# Neural-network predictions for real and hypothetical materials (not simulated directly)

single-layer PtS2 supported on Rh(111); ML-r2SCAN+rVV10 with HSE06 band edges (remark: this method failed a lab check); electron barrier: 1.30 eV
InGaO3(11-20)/PbSe(111) heterojunction; ML-r2SCAN+rVV10 with HSE06 band edges; valence offset (film less substrate): -2.85 eV
LaNi3 on Si(111); ML-DFT (r2SCAN); interface energy: -1.07 J/m²
(ClF6)(BF4) (space group P4/n), (102) facet; ML-DFT (r2SCAN); surface energy: 0.04 J/m2
WIr3/InGaP2(001) Schottky contact; ML-DFT (r2SCAN); interface energy: 1.02 J/m²
Ga8Bi7Sb (space group P4/mmm); ML-r2SCAN+rVV10; estimated band gap: 0.00 eV
CaPt2Si2 (space group P4/nmm), Pt_Si + Si_Pt antisite pair, charge: 0; ML-DFT (r2SCAN); energy to exchange two nearby atoms: 1.22 eV
NdHg(100)/MgO(100), fit 2; ML-r2SCAN+rVV10 with HSE06 band edges (remark: this method failed a lab check; 4f levels left out); electron barrier: 2.08 eV
Nb6V2W (space group P-1), (2-10) facet; ML-RPBE; adsorption energy of OH by RPBE: -1.69 eV
Zr2S (space group P63/mmc), (0001) surface; ML-DFT (r2SCAN); surface energy: 1.56 J/m2
As2PO3F3 (space group Cm), S-for-P substitution; ML-r2SCAN+rVV10 with HSE06 band edges (remark: further charges may be stable); transition level above valence band (+1/0): 2.20 eV
Sb(0001) on TiSi2(111) (C54 structure); ML-r2SCAN+rVV10 (remark: this method failed a lab check); work of separation: 0.65 J/m²
non-crystalline Co52Ba34Nb14; ML-DFT (r2SCAN) (remark: a learned potential made the glass); density: 5.79 g/cm³
Al3Cd9Cu8 (space group P-3m1); ML-DFT (r2SCAN); mean linear thermal expansion at 300 K: 19.4 ppm/K
Ba2IrPd (space group P21/m); ML-DFT (r2SCAN); formation energy: -0.34 eV/atom
Sr3Rh7Zn4 (space group C2/m); ML-DFT (r2SCAN); estimated band gap: 0.00 eV